Machine-learning estimates, not calculations

| formula | symmetry | system | method | result |
|---|---|---|---|---|
| CuAu-I ordered InGaAs2 | P-4m2 | I on As's site next to interstitial Na, an ordered alloy | ML-predicted HSE06 | pairing energy for Fermi level in the middle of the gap (energy released on pairing) -0.66 eV |
| β-Si3N4 | - | calcium–strontium complex (CaSi–SrSi) | ML-predicted HSE06 | pairing energy for Fermi level at the valence band maximum (energy released on pairing) 1.64 eV |